compound	functional	remark	threshold voltage shift ΔVth [V]
a-SiO2/(Ti,Mg)Ox/a-HfO2 (Ti:Mg = 75:25 in the interlayer)	ML-r²SCAN	a learned potential made the glass; this method failed a lab check; the HfO2 is largely crystalline	-0.132
a-SiO2/(U,Tc)Ox/a-HfO2 (U:Tc = 75:25 in the interlayer)	ML-r²SCAN	a learned potential made the glass; this method failed a lab check; the HfO2 is largely crystalline	-0.268
a-SiO2/(Ca,Tm)Ox/a-HfO2 (Ca:Tm = 50:50 in the interlayer)	ML-r²SCAN	a learned potential made the glass; this method failed a lab check; the HfO2 is largely crystalline	-0.597
a-SiO2/(La,Sc)Ox/a-HfO2 (La:Sc = 75:25 in the interlayer)	ML-r²SCAN	a learned potential made the glass; this method failed a lab check; the HfO2 is largely crystalline	-0.540
amorphous SiO2/HfO2 with an oxide layer of Rb, at 10.9×10¹⁴ cations/cm²	ML-r²SCAN	a learned potential made the glass; this method failed a lab check; the HfO2 is largely crystalline	-2.192
a-SiO2/(B,Ho)Ox/a-HfO2 (B:Ho = 75:25 in the interlayer)	ML-r²SCAN	a learned potential made the glass; this method failed a lab check; the HfO2 is largely crystalline	-0.215
a-SiO2/(Rb,Tb)Ox/a-HfO2 (Rb:Tb = 50:50 in the interlayer)	ML-r²SCAN	a learned potential made the glass; this method failed a lab check; the HfO2 is largely crystalline	-1.210
amorphous SiO2/HfO2 with an oxide layer of 75% Cs and 25% Sm	ML-r²SCAN	a learned potential made the glass; this method failed a lab check; the HfO2 is largely crystalline	-1.802
a-SiO2/(In,Al)Ox/a-HfO2 (In:Al = 75:25 in the interlayer)	ML-r²SCAN	a learned potential made the glass; this method failed a lab check; the HfO2 is largely crystalline	-0.096
amorphous SiO2/HfO2 with an oxide layer of 75% Gd and 25% La	ML-r²SCAN	a learned potential made the glass; this method failed a lab check; the HfO2 is largely crystalline	-0.506
SiO2/HfO2 (amorphous, oxide dipole layer with Dy/Sn = 50/50, Dy + Sn dose: 3.6×10¹⁴ atoms/cm²)	ML-r²SCAN	a learned potential made the glass; this method failed a lab check; the HfO2 is largely crystalline	-0.201
a-SiO2/(Ba,V)Ox/a-HfO2 (Ba:V = 50:50 in the interlayer)	ML-r²SCAN	a learned potential made the glass; this method failed a lab check; the HfO2 is largely crystalline	-0.775
a-SiO2/(In,Sn)Ox/a-HfO2 (In:Sn = 75:25 in the interlayer)	ML-r²SCAN	a learned potential made the glass; this method failed a lab check; the HfO2 is largely crystalline	-0.126
a-SiO2/(W,B)Ox/a-HfO2 (W:B = 75:25 in the interlayer)	ML-r²SCAN	a learned potential made the glass; this method failed a lab check; the HfO2 is largely crystalline	-0.209
a-SiO2/(U,Sr)Ox/a-HfO2 (U:Sr = 75:25 in the interlayer)	ML-r²SCAN	a learned potential made the glass; this method failed a lab check; the HfO2 is largely crystalline	-0.350
a-SiO2/(Sr,Al)Ox/a-HfO2 (Sr:Al = 75:25 in the interlayer)	ML-r²SCAN	a learned potential made the glass; this method failed a lab check; the HfO2 is largely crystalline	-0.889
amorphous SiO2/HfO2 with an oxide layer of 75% Mo and 25% Mg	ML-r²SCAN	a learned potential made the glass; this method failed a lab check; the HfO2 is largely crystalline	-0.246
a-SiO2/(Sc,W)Ox/a-HfO2 (Sc:W = 75:25 in the interlayer)	ML-r²SCAN	a learned potential made the glass; this method failed a lab check; the HfO2 is largely crystalline	-0.123
a-SiO2/(Dy,Eu)Ox/a-HfO2 (Dy:Eu = 75:25 in the interlayer)	ML-r²SCAN	a learned potential made the glass; this method failed a lab check; the HfO2 is largely crystalline	-0.406
a-SiO2/(Sc,Tc)Ox/a-HfO2 (Sc:Tc = 75:25 in the interlayer)	ML-r²SCAN	a learned potential made the glass; this method failed a lab check; the HfO2 is largely crystalline	-0.215
amorphous SiO2/HfO2 with an oxide layer of 75% Cs and 25% Pb	ML-r²SCAN	a learned potential made the glass; this method failed a lab check; the HfO2 is largely crystalline	-1.960
amorphous SiO2/HfO2 with an oxide layer of 75% Th and 25% Ce	ML-r²SCAN	a learned potential made the glass; this method failed a lab check; the HfO2 is largely crystalline	-0.440
amorphous SiO2/HfO2 with an oxide layer of 50% Nb and 50% Tl	ML-r²SCAN	a learned potential made the glass; this method failed a lab check; the HfO2 is largely crystalline	-0.640
a-SiO2/(Al,Te)Ox/a-HfO2 (Al:Te = 75:25 in the interlayer)	ML-r²SCAN	a learned potential made the glass; this method failed a lab check; the HfO2 is largely crystalline	-0.069
a-SiO2/(Lu,W)Ox/a-HfO2 (Lu:W = 75:25 in the interlayer)	ML-r²SCAN	a learned potential made the glass; this method failed a lab check; the HfO2 is largely crystalline	-0.121
a-SiO2/(Sc,Na)Ox/a-HfO2 (Sc:Na = 75:25 in the interlayer)	ML-r²SCAN	a learned potential made the glass; this method failed a lab check; the HfO2 is largely crystalline	-0.622
a-SiO2/(Mo,Sm)Ox/a-HfO2 (Mo:Sm = 75:25 in the interlayer)	ML-r²SCAN	a learned potential made the glass; this method failed a lab check; the HfO2 is largely crystalline	-0.301
a-SiO2/(Tb,Nb)Ox/a-HfO2 (Tb:Nb = 75:25 in the interlayer)	ML-r²SCAN	a learned potential made the glass; this method failed a lab check; the HfO2 is largely crystalline	-0.285
amorphous SiO2/HfO2 with an oxide layer of 50% Pa and 50% Tl	ML-r²SCAN	a learned potential made the glass; this method failed a lab check; the HfO2 is largely crystalline	-0.581
a-SiO2/(Sn,Ba)Ox/a-HfO2 (Sn:Ba = 75:25 in the interlayer)	ML-r²SCAN	a learned potential made the glass; this method failed a lab check; the HfO2 is largely crystalline	-0.442
a-SiO2/(In,B)Ox/a-HfO2 (In:B = 75:25 in the interlayer)	ML-r²SCAN	a learned potential made the glass; this method failed a lab check; the HfO2 is largely crystalline	-0.133
a-SiO2/(Zn,Ga)Ox/a-HfO2 (Zn:Ga = 50:50 in the interlayer)	ML-r²SCAN	a learned potential made the glass; this method failed a lab check; the HfO2 is largely crystalline	-0.114